Properties predicted by machine learning:

According to ML-DFT (r2SCAN), Ba3Sb2 (space group Ia-3) has a hole polaron binding energy of 43 meV. At the ML-DFT (r2SCAN) level, VAl3O7 (space group R3m) shows a hole polaron binding energy of 356 meV. According to ML-r2SCAN+rVV10 and r2SCAN, Sr3CaMg2Te3Se3 (space group R3m) has a hole polaron binding energy of 47 meV. According to ML-r2SCAN+rVV10 and r2SCAN, IP2 (space group P2_1/c) has a hole polaron binding energy of 7.1 meV. At the ML-DFT (r2SCAN) level, NaP (space group P2_1/c) shows a hole polaron binding energy of 38 meV. At the ML-DFT (r2SCAN) level, ScAl(NdO3)2 (space group R-3) shows a hole polaron binding energy of 248 meV. According to ML-DFT (r2SCAN), Mo5Bi14O36 (space group C2) has a hole polaron binding energy of 266 meV. At the ML-DFT (r2SCAN) level, Al4CdP4S (space group P-3) shows a hole polaron binding energy of 36 meV. According to ML-r2SCAN+rVV10 and r2SCAN, Dy6Ho2Se9S3 (space group P21/m) has a hole polaron binding energy of 40 meV. According to ML-r2SCAN+rVV10 and r2SCAN, TaAg3S4 (space group P-43m) has a hole polaron binding energy of 10.3 meV. According to ML-DFT (r2SCAN), Cu2N2O7 (space group P-1) has a hole polaron binding energy of 202 meV. At the ML-DFT (r2SCAN) level, GaAlCa3As4 (space group Cc) shows a hole polaron binding energy of 21.3 meV. At the ML-r2SCAN+rVV10 and r2SCAN level, YBi3S6 (space group R-3) shows a hole polaron binding energy of 55 meV. At the ML-DFT (r2SCAN) level, BaTb2O4 (space group Pnma) shows a hole polaron binding energy of 313 meV. According to ML-DFT (r2SCAN), NbSc2BrO5 (space group I-4) has a hole polaron binding energy of 243 meV. At the ML-r2SCAN+rVV10 and r2SCAN level, In28TaLiGe7Sb14Se9 (space group P-1) shows a hole polaron binding energy of 8.1 meV. According to ML-DFT (r2SCAN), Ca2SeS (space group P4/nmm) has a hole polaron binding energy of 75 meV. According to ML-DFT (r2SCAN), RhAgF4 (space group I4/mcm) has a hole polaron binding energy of 140 meV. According to ML-r2SCAN+rVV10 and r2SCAN, ZnCd2Te2S (space group Cmc2_1) has a hole polaron binding energy of 21.2 meV. According to ML-DFT (r2SCAN), YSbO4 (space group P-1) has a hole polaron binding energy of 388 meV. According to ML-r2SCAN+rVV10 and r2SCAN, LiCoPtS4 (space group Imma) has a hole polaron binding energy of 12.4 meV. According to ML-DFT (r2SCAN), AuCsBaF6 (space group C2) has a hole polaron binding energy of 323 meV. According to ML-DFT (r2SCAN), Al2Mg3B3N7 (space group Cmcm) has a hole polaron binding energy of 242 meV. According to ML-DFT (r2SCAN), MoSe3O12 (space group P4/mnc) has a hole polaron binding energy of 388 meV. At the ML-DFT (r2SCAN) level, GaPSe2S2 (space group P222) shows a hole polaron binding energy of 41 meV. At the ML-r2SCAN+rVV10 and r2SCAN level, InSbTeSe2 (space group R3m) shows a hole polaron binding energy of 14.3 meV. According to ML-r2SCAN+rVV10 and r2SCAN, Sr2Si5N8 (space group Pnma) has a hole polaron binding energy of 222 meV. According to ML-DFT (r2SCAN), Ca3BS3P (space group P6_3/mmc) has a hole polaron binding energy of 84 meV. At the ML-DFT (r2SCAN) level, monoclinic NbSmO4 shows a hole polaron binding energy of 271 meV. At the ML-r2SCAN+rVV10 and r2SCAN level, Sr4Te3S (space group P2/c) shows a hole polaron binding energy of 44 meV. According to ML-DFT (r2SCAN), ScCuSrSe3 (space group Cmcm) has a hole polaron binding energy of 37 meV. According to ML-r2SCAN+rVV10 and r2SCAN, LaYGe2P4 (space group R-3) has a hole polaron binding energy of 16.2 meV.